At the ML-r²SCAN level, AlGaBeTe4 [I-4] shows a bulk modulus B of 38 GPa.

According to ML-r²SCAN+rVV10, PdNbTe8 [Pmmm] has a bulk modulus B of 38 GPa.

At the ML-r²SCAN level, Sr11C2N10 [P4_2/mnm] shows a bulk modulus B of 56 GPa.

At the ML-r²SCAN+rVV10 level, HfCdCl6 [P-31c] shows a bulk modulus B of 16 GPa.